Values estimated by a neural network for possibly hypothetical materials (not calculations):

ML-r²SCAN run on K7WMo7O24 in R3m, (11-20) surface finished: r²SCAN adsorption energy of N = -0.11 eV
an ML model of the study of adsorption in HSE06+D4 (starting from r2SCAN's structures) run on Ta2Cr2CoNi(100) in Amm2, orthorhombic finished: HSE06+D4 adsorption energy of sulfur = -3.41 eV
ML-RPBE run on KTa12C8Se8(0001) in P-3m1, trigonal finished: RPBE adsorption energy of N = 2.38 eV
ML-RPBE run on SrY2Rh in R3m, (11-20) surface finished: RPBE adsorption energy of H = -0.70 eV
ML-r²SCAN run on CaAuGaAl(010) in Amm2, orthorhombic finished: r²SCAN adsorption energy of O = -2.08 eV
ML-r²SCAN run on NbHf2B2(111) in P4/mbm, tetragonal finished: r²SCAN adsorption energy of OH = -2.41 eV
an ML model of the study of adsorption in HSE06 (starting from r2SCAN's structures) run on Y3ScO6(110) in Cmc2_1, orthorhombic finished: energy of adsorption of OH from the Heyd–Scuseria–Ernzerhof (HSE06) functional = 1.30 eV
ML-RPBE run on La2VIr3(10-12) in P6_3/mmc, hexagonal finished: RPBE adsorption energy of H = -0.64 eV
ML-r²SCAN run on NbIr3 in Pm-3m, (310) surface finished: r²SCAN adsorption energy of H2O = -0.87 eV
ML-RPBE run on Fe5N in Pbam, (101) surface finished: RPBE adsorption energy of O = -0.63 eV
ML-r²SCAN run on FeCoZnGe2(103) in I-4m2, tetragonal finished: r²SCAN adsorption energy of H2O = -0.55 eV
ML-RPBE run on GaAlO3(10-10) in P6_3/mmc, hexagonal finished: OH adsorption energy (RPBE) = 1.00 eV